Cu and Pd on each other's sites in LaPdCuSn2 (P4/nmm) (charge: 0) was studied in ML-r²SCAN, where its close anti-site pair energy equals 0.2 eV.
Ba/Ge site exchange in Ba2GeO4 (Fd-3m, cubic) (charge: 0) was studied in ML-r²SCAN, where its close anti-site pair energy equals 5.4 eV.
Within ML-r2SCAN+rVV10, P and Se on each other's sites in Mg2P2Se6 (R-3) (charge: 0) is found to have a close anti-site pair energy of 3.6 eV.
Within ML-r²SCAN, Mn/Zr site exchange in ZrMn2Ga4 intermetallic (I4/mmm, tetragonal) (charge: 0) is found to have a close anti-site pair energy of 1.3 eV.
Within ML-r2SCAN+rVV10, As and Se on each other's sites in AsSe (P-3m1) (charge: 0) is found to have a close anti-site pair energy of 0.5 eV.
Sb/Rh site exchange in hafnium rhodium antimonide Hf6RhSb2 (P-62m, hexagonal) (charge: 0) was studied in ML-r²SCAN, where its close anti-site pair energy equals 1.7 eV.
Cu/Rh site exchange in LaRhCu intermetallic (Imma, orthorhombic) (charge: 0) was studied in ML-r²SCAN, where its close anti-site pair energy equals 0.3 eV.
Within ML-r2SCAN+rVV10, As/Ga site exchange in Ga2AsP (R3m, rhombohedral) (charge: 0) is found to have a close anti-site pair energy of 2.8 eV.
Al and Ru on each other's sites in Al2RuO5 (P-3m1) (charge: 0) was studied in ML-r²SCAN, where its close anti-site pair energy equals 0.6 eV.
W/Ti site exchange in Ti2V5W5 intermetallic (P3m1, trigonal) (charge: 0) was studied in ML-r²SCAN, where its close anti-site pair energy equals -0.2 eV.
Cu/Zr site exchange in zirconium iron copper phosphide Zr3Fe10Cu2P8 (P-3m1, trigonal) (charge: 0) was studied in ML-r²SCAN, where its close anti-site pair energy equals 1.9 eV.
Co/Al site exchange in U3NbAl2Co6 intermetallic (P-62m, hexagonal) (charge: 0) was studied in ML-r²SCAN, where its close anti-site pair energy equals 1.3 eV.
Ru/Ba site exchange in barium ruthenium oxide BaRuO3 (I4/mcm, tetragonal) (charge: 0) was studied in ML-r²SCAN, where its close anti-site pair energy equals 6.4 eV.
Within ML-r²SCAN, Cu/Si site exchange in Cu2SiSe3 (Cmc21, orthorhombic) (charge: 0) is found to have a close anti-site pair energy of 1.9 eV.
Within ML-r²SCAN, Al/Zn site exchange in LaZnAl intermetallic (P63/mmc, hexagonal) (charge: 0) is found to have a close anti-site pair energy of 0.0 eV.
Au/Pb site exchange in V5AuPb2 intermetallic (Fmm2, orthorhombic) (charge: 0) was studied in ML-r²SCAN, where its close anti-site pair energy equals 0.2 eV.
Within ML-r²SCAN, Hf/Si site exchange in HfGa6SiTe4 (P2/m, monoclinic) (charge: 0) is found to have a close anti-site pair energy of 2.2 eV.
Within ML-r²SCAN, Al and Nb on each other's sites in Nb8Al2Sn (C2/m) (charge: 0) is found to have a close anti-site pair energy of 0.2 eV.
Within ML-r2SCAN+rVV10, Sn/Se site exchange in tin selenide Sn4Se3 (R-3m, rhombohedral) (charge: 0) is found to have a close anti-site pair energy of 1.0 eV.
Hf/V site exchange in hafnium vanadium nitride HfVN2 (P4/mmm, tetragonal) (charge: 0) was studied in ML-r²SCAN, where its close anti-site pair energy equals 0.2 eV.
Within ML-r²SCAN, Ca and As on each other's sites in Ca4As2Se (R-3m) (charge: 0) is found to have a close anti-site pair energy of 6.2 eV.
B/Ni site exchange in NiTi(BO3)2 (C2/c, monoclinic) (charge: 0) was studied in ML-r²SCAN, where its close anti-site pair energy equals 3.0 eV.
Within ML-r²SCAN, Cr and S on each other's sites in Cr2S3 (P21/m) (charge: 0) is found to have a close anti-site pair energy of 6.8 eV.
Within ML-r²SCAN, Zn/Pd site exchange in PdZn intermetallic (P213, cubic) (charge: 0) is found to have a close anti-site pair energy of 1.2 eV.